Surrogate-model predictions

Compound & Functional & Remark & Work per unit area to separate the interface into two free surfaces [J/m2] \\
\hline
P4/mbm Hf3Si2(100) on P42/mnm MnF2(100) & estimated r²SCAN+rVV10 & this method failed a lab check: work of separation & 2.18 \\
monoclinic CoGe(001)/tetragonal Cu$_{2}$WS$_{4}$(001) & estimated r²SCAN+rVV10 & this method failed a lab check: work of separation & 1.41 \\
I4/mmm ZrAl3(001) on Fm-3m Au(111) & estimated r²SCAN+rVV10 & - & 2.93 \\
rhombohedral Bi(01-12)/cubic ScPd$_{3}$(110) & estimated r²SCAN+rVV10 & - & 2.16 \\
tetragonal PaAs$_{2}$(001)/cubic VN(100) & estimated r²SCAN+rVV10 & - & 1.22 \\
TaN(10-10) (P-6m2)/body-centered cubic Mo(110) & estimated r²SCAN+rVV10 & - & 3.59 \\
C11b TaNi$_{2}$(001)/monoclinic MoTe$_{2}$(001) & estimated r²SCAN+rVV10 & - & 1.7 \\
hexagonal PtSb(10-11)/rutile-type IrO$_{2}$(110) & estimated r²SCAN+rVV10 & - & 1.94 \\
hexagonal Ho(0001)/A15 Cr$_{3}$Si(100) & estimated r²SCAN+rVV10 & - & 3.72 \\
Cmcm ZrSi2(001) on Pnma Ni2Si(001) & estimated r²SCAN+rVV10 & - & 3.76 \\
MAX-phase V$_{2}$GaC(0001)/cubic V$_{3}$Ge(111) & estimated r²SCAN+rVV10 & - & 4.7 \\
ReO3-type UO$_{3}$(100)/antiferroelectric PbZrO$_{3}$(001) & estimated r²SCAN+rVV10 & - & 1.28 \\
tetragonal Mo$_{2}$B(001)/WC-type ZrTe(10-10) & estimated r²SCAN+rVV10 & - & 2.35 \\
face-centered cubic Pb(111)/hexagonal Nb$_{2}$GaC(0001) & estimated r²SCAN+rVV10 & - & 2.66 \\
Cmcm NiB(111) on F-43m NiMnSb(110) & estimated r²SCAN+rVV10 & - & 2.61 \\
hexagonal VB$_{2}$(10-12)/orthorhombic Ba$_{2}$PdF$_{6}$(100) & estimated r²SCAN+rVV10 & this method failed a lab check: work of separation & 2.13 \\
I4/mcm TiSb2(110) on I4/mcm CuAl2(211) & estimated r²SCAN+rVV10 & - & 1.91 \\
hexagonal VB$_{2}$(10-12)/tetragonal MgSiAs$_{2}$(101) & estimated r²SCAN+rVV10 & this method failed a lab check: work of separation & 2.41 \\
orthorhombic Cr$_{3}$C$_{2}$(101)/tetragonal CuGaSe$_{2}$(101) & estimated r²SCAN+rVV10 & this method failed a lab check: work of separation & 2.13 \\
I-4 ZnIn2Se4(001) on F-43m AlP(110) & estimated r²SCAN+rVV10 & - & 0.85 \\
PbFCl-type LaSF(001)/tetragonal SrHCl(001) & estimated r²SCAN+rVV10 & - & 0.92 \\
cubic Tl2PtCl6(111) covered by trigonal AgScSe2(10-10) & estimated r²SCAN+rVV10 & - & 0.33 \\
Pm-3m TlCl(110) on I41/amd TiO2(112) & estimated r²SCAN+rVV10 & - & 0.35 \\
cubic YIr$_{2}$(111)/cubic Na$_{2}$S(111) & estimated r²SCAN+rVV10 & this method failed a lab check: work of separation & 1.31 \\